Surrogate-model predictions for real and hypothetical materials (not simulated directly):

Q: What does ML-r²SCAN with HSE06 band edges give for H on the S site (HS) in ZrInTbS5 (space group Pnma) (in the growth that favours it most) (remark: further charges may be stable)?
A: The formation energy with Fermi level in mid gap is 0.92 eV.

Q: What does ML-r2SCAN give for FeMnGdO5 (space group Pbam) (temperature: 300)?
A: The mean lattice thermal conductivity with one isotope of each element at 300 K by the Boltzmann equation in r2SCAN is 8.7 W/(m K).

Q: What does ML-r2SCAN give for TiRh3 on top of ZnO (000-1)?
A: The interface energy is -0.38 J/m².

Task: estimate the ML-r2SCAN result for a RhMn3N(0 0 1) slab (space group P-4m2).
Answer: work function 3.99 eV

Q: What does ML-r²SCAN+rVV10 give for a magnesium tungsten oxide(1 0 0) slab (space group C2/c)?
A: The surface energy is 0.82 J/m².

Q: What does ML-HSE06 + spin-orbit coupling give for the ZnS0.625Se0.0625Te0.3125/In0.25Al0.75As0.5625P0.4375 heterojunction, strained to GaAs (001) (remark: this method failed a lab check)?
A: The electron barrier from the first layer into the second is 0.02 eV.

Q: What does ML-r2SCAN give for WIn6O12 (space group R-3)?
A: The mean linear thermal expansion at 300 K is 7.6 ppm/K.

Q: What does ML-r2SCAN give for a neutral vacant Sc site (VSc) in SnFeSc (space group F-43m) (Sc-rich)?
A: The formation energy is 2.33 eV.